Estimates, from a fitted model

For each compound: ML-estimated fundamental band gap [eV]; ML-estimated thermal conductivity [W m⁻¹ K⁻¹]; ML-estimated volume per atom [Å³/atom]; ML-estimated static dielectric constant
Ni<sub>2</sub>ZnGe<sub>2</sub>S<sub>7</sub>: 1.6, 2.43, 18.80, 11.0
LiI<sub>0.97</sub>Br<sub>0.03</sub>: 6.0, 1.00, 27.1, 15.1
orthorhombic AgSnSbS<sub>4</sub> (Fdd2, orthorhombic): 1.6, 0.53, 23.1, 30.1
Sr0.7Zn0.3O: 4.1, 2.39, 15.16, 12.8
B0.2Sb0.8As: 0.73, 2.35, 24.0, 32.8
Pt0.1Cu0.9O: 1.3, 4.28, 10.53, 12.4
Ca<sub>0.98</sub>Mg<sub>0.02</sub>H<sub>4</sub>Br<sub>2</sub>O<sub>2</sub>: 6.1, 1.39, 15.27, 7.1
Al<sub>6</sub>SbP<sub>5</sub>: 1.9, 16.4, 21.7, 10.5
ZnAs<sub>1.4</sub>P<sub>0.6</sub>O<sub>4</sub>: 4.3, 1.71, 13.91, 8.5
CsSrY<sub>2</sub>PSe<sub>6</sub>: 2.0, 0.67, 29.1, 12.7
BaPr<sub>2</sub>S<sub>4</sub> (barium praseodymium sulfide): 2.7, 1.24, 25.9, 17.0
Rb0.92K0.08PrSe2: 2.9, 1.79, 32.5, 11.3
MnSi<sub>0.18</sub>Ge<sub>0.82</sub>O<sub>3</sub>: 3.8, 2.82, 11.94, 10.5
Sm<sub>0.7</sub>Gd<sub>0.3</sub>FeAsO: 0.27, 2.82, 16.43, 25.1
Co<sub>3</sub>Er<sub>4</sub>O<sub>9</sub> (cobalt erbium oxide): 2.6, 3.01, 11.99, 16.6
Cd<sub>0.97</sub>Ca<sub>0.03</sub>O (cadmium calcium oxide): 2.6, 5.6, 13.12, 18.8
Na2PbO3: 2.6, 2.90, 12.94, 11.8
tetragonal Rb<sub>3</sub>AgSn<sub>3</sub>S<sub>8</sub> (rubidium silver tin sulfide) (P4/nbm, tetragonal): 2.3, 0.64, 28.5, 10.0
Bi2S0.18Se2.82: 0.52, 0.76, 28.1, 92
Ga<sub>1.88</sub>V<sub>0.12</sub>O<sub>3</sub> (gallium vanadium oxide): 4.2, 6.7, 10.54, 13.5
Tm<sub>2</sub>S<sub>0.3</sub>Cr<sub>0.7</sub>CoO<sub>6</sub>: 2.2, 2.23, 11.29, 14.5
Ag2Al2SiS6: 3.4, 0.65, 21.0, 8.3
KAgTe (Pnma): 1.5, 0.81, 30.4, 10.6
Cu2GeSe2S: 1.1, 1.34, 20.6, 13.9
TeClI: 1.7, 0.70, 34.9, 11.2
Ga7P8O28: 7.0, 3.92, 12.93, 6.0
La(KTe)3: 2.4, 1.06, 39.9, 9.0
BLuO<sub>4</sub>Sn: 3.5, 2.33, 12.93, 15.5
Mn3Te0.2Mo0.8O6: 2.3, 2.10, 12.17, 20.0
Li<sub>2</sub>Al<sub>2</sub>SiSeS<sub>7</sub>: 3.4, 1.51, 21.7, 7.1
Fe2Si4Pb3O14: 2.7, 2.65, 13.17, 15.2
ErScAs2H6Cl6: 3.3, 1.65, 19.75, 6.9